{"formula": "orthorhombic RbAg3Sc2Te5", "sg": "Cmcm", "xc": "ML-r2SCAN shifted to the HSE06 gap", "direct-transition absorption onset at α = 1 × 10⁴ cm⁻¹ [eV]": 1.63}